# Estimates from a network trained on simulations for known or invented materials (not calculations)

1. film of Zr (0001) on LaScO$_{3}$ (100): ML-r2SCAN+rVV10 with HSE06 band edges electron injection barrier 1.3 eV
2. melt-quenched amorphous GeTe (atomic ratio Ge:Te = 18:82): ML-r2SCAN+D3 (remark: a learned potential made the glass) estimated gap without tail states 0.9 eV
3. β-AlIn0.25Ga0.75O3/β-Al1.5Ga0.5O3 on β-Al0.5Ga1.5O3(−201): an ML model of a dielectric-dependent hybrid + SOC (remark: this method failed a lab check) valence band discontinuity ΔE$_{v}$ (positive if higher in β-AlIn$_{0.25}$Ga$_{0.75}$O$_{3}$) 0.4 eV
4. SrZr0.5Sn0.5O3/LaAl0.5In0.5O3 on KTaO3(001): an ML model of a dielectric-dependent hybrid + SOC (remark: this method failed a lab check) conduction band discontinuity ΔE$_{c}$ (positive if higher in LaAl$_{0.5}$In$_{0.5}$O$_{3}$) 0.0 eV
5. Ba4Ge3O10 (space group C2), neutral O vacancy, O-rich: ML-r2SCAN ΔE$_{f}$ 3.0 eV
6. MoP (10$\bar{1}$0) (P$\bar{6}$m2)/MoTe$_{2}$ (0001) (P6$_{3}$/mmc): ML-r2SCAN+rVV10 (remark: this method failed a lab check) interface separation energy 0.4 J/m²
7. MgSeO4 (space group Pnma), Rh on Mg's site: ML-HSE06 (remark: further charges may be stable) charge-state transition level (−1/0) referenced to the VBM 5.0 eV
8. film of Ba$_{2}$ZnN$_{2}$ (001) (I4/mmm) on Ga$_{2}$O$_{3}$ (01$\bar{1}$2) (R$\bar{3}$c): ML-r2SCAN+rVV10 with HSE06 band edges valence band discontinuity ΔE$_{v}$ (positive if higher in Ba$_{2}$ZnN$_{2}$) 2.8 eV
9. amorphous Si88Al8Sn4 oxide: ML-r2SCAN+rVV10 (remark: a learned potential made the glass) mass density 2.4 g/cc
10. CaNiPtO$_{4}$ (space group Imma): ML-r2SCAN+U estimated bandgap 1.4 eV
11. Ho2Np (space group R-3m), (10-14) surface: ML-r2SCAN specific surface energy 1.1 J/m²
12. Tb$_{2}$MnGa$_{6}$ (space group Fm$\bar{3}$m): ML-r2SCAN Drude plasma frequency 4.3 eV
13. Na$_{3}$O$_{2}$ (space group R$\bar{3}$m): ML-r2SCAN shear modulus G 22 GPa
14. Tl$_{5}$AcSe$_{4}$ (space group C2/m): ML-r2SCAN+rVV10 CBM effective mass 0.3 m0
15. PtSiS (space group P2$_{1}$3): ML-HSE06 estimated bandgap 2.1 eV
16. (001) Tm$_{10}$S$_{19}$ surface (space group P4$_{2}$/n): ML-RPBE CO adsorption energy (RPBE) -0.3 eV